Mo (Im-3m), dilute Rh solute / ML-r2SCAN meta-GGA / heat of solution from its element: 0.60 eV
Ca (Fm-3m), dilute Cr solute / ML-r2SCAN meta-GGA / heat of solution from its element: 1.04 eV
fcc gallium, isolated Cr solute atom / ML-r2SCAN meta-GGA / heat of solution from its element: 0.07 eV
Pd (palladium), isolated Pt solute atom / ML-r2SCAN meta-GGA / heat of solution from its element: -0.10 eV
Al (Fm-3m), dilute Sn solute / ML-r2SCAN meta-GGA / heat of solution from its element: 1.14 eV
Pt (Fm-3m), dilute Cu solute / ML-r2SCAN meta-GGA / heat of solution from its element: -0.45 eV
P (phosphorus) (Cmce), dilute point defect Fe_P / ML-r2SCAN+rVV10 / heat of solution from its element: 1.23 eV